- Al32.3Na7.8B3O56.9 glass: ML-r2SCAN+rVV10 (remark: a learned potential made the glass) density 2.80 g/cm³